Approximate values from a learned model (not simulated directly):

We ran ML-r2SCAN+rVV10 on C6H16Cl2N2 (P21/c) and found that its electron effective mass is 1.3 electron masses.
When Cs<sub>2</sub>InGa<sub>2</sub>S<sub>8</sub> (I-4) is calculated with ML-r2SCAN+rVV10, the electron effective mass is 6 electron masses.
We ran ML-r2SCAN+rVV10 on Al<sub>6</sub>ZnH<sub>22</sub>C<sub>14</sub>O<sub>10</sub> (P2<sub>1</sub>/c) and found that its electron effective mass is 3 electron masses.
We ran ML-r2SCAN on TlMgIO6 (P312) and found that its electron effective mass is 0.3 electron masses.
When KLiS (I4/mcm) is calculated with ML-r2SCAN+rVV10, the electron effective mass is 0.4 electron masses.
When CdSnBi<sub>2</sub>Cl<sub>10</sub> (R3m) is calculated with ML-r2SCAN, the electron effective mass is 1.0 electron masses.
When Ag<sub>3</sub>Sb<sub>3</sub>H<sub>2</sub>C<sub>3</sub>IF<sub>20</sub> (P-1) is calculated with ML-r2SCAN+rVV10, the electron effective mass is 10 electron masses.
We ran ML-r2SCAN+rVV10 on RbPbYBr<sub>6</sub> (P-31c) and found that its electron effective mass is 4 electron masses.
When KCu<sub>2</sub>VSe<sub>4</sub> (Ama2) is calculated with ML-r2SCAN, the electron effective mass is 4 electron masses.
We ran ML-r2SCAN+rVV10 on trigonal Br<sub>5</sub>Cs<sub>4</sub>HoN<sub>6</sub>Pd<sub>2</sub> (No. 164) and found that its electron effective mass is 2.4 electron masses.
When Sr<sub>3</sub>AsSO<sub>3</sub>·7H<sub>2</sub>O (P2<sub>1</sub>) is calculated with ML-r2SCAN, the electron effective mass is 0.8 electron masses.
When Ba<sub>10</sub>Y<sub>2</sub>Ti<sub>3</sub>Te<sub>19</sub> (Cmce) is calculated with ML-r2SCAN+rVV10, the electron effective mass is 3 electron masses.
We ran ML-r2SCAN on MgTeO<sub>4</sub> (Pnc2) and found that its electron effective mass is 0.4 electron masses.
We ran ML-r2SCAN on Zn<sub>4</sub>B<sub>6</sub>O<sub>13</sub> (I-4m2) and found that its electron effective mass is 0.6 electron masses.
When C<sub>8</sub>H<sub>7</sub>ClO<sub>2</sub> (Pnnm) is calculated with ML-r2SCAN+rVV10, the electron effective mass is 5 electron masses.
When Na<sub>2</sub>SrYbBi<sub>2</sub> (P-4m2) is calculated with ML-r2SCAN+rVV10, the electron effective mass is 0.3 electron masses.
We ran ML-r2SCAN+rVV10 on La<sub>2</sub>ZnGaTe<sub>4</sub>Pb<sub>4</sub>S<sub>4</sub> (P-1) and found that its electron effective mass is 0.5 electron masses.
When C<sub>16</sub>H<sub>16</sub>Br<sub>2</sub>O<sub>3</sub> (P-1) is calculated with ML-r2SCAN+rVV10, the electron effective mass is 8 electron masses.
When Ni<sub>4</sub>O<sub>3</sub>F<sub>9</sub> (C2) is calculated with ML-r2SCAN+U, the electron effective mass is 15 electron masses.
We ran ML-r2SCAN+rVV10 on Tl<sub>4</sub>Sc<sub>3</sub>YS<sub>8</sub> (R-3m) and found that its electron effective mass is 1.0 electron masses.
We ran ML-r2SCAN+U on CsCoCrF<sub>6</sub> (Cmce) and found that its electron effective mass is 8 electron masses.
When CsYSe<sub>2</sub> (R-3m) is calculated with ML-r2SCAN+rVV10, the electron effective mass is 0.5 electron masses.
We ran ML-r2SCAN+U on CoPtGa2O6 (P-1) and found that its electron effective mass is 1.2 electron masses.
We ran ML-r2SCAN+U on CoZr<sub>2</sub>TeO<sub>8</sub> (Cmmm) and found that its electron effective mass is 0.8 electron masses.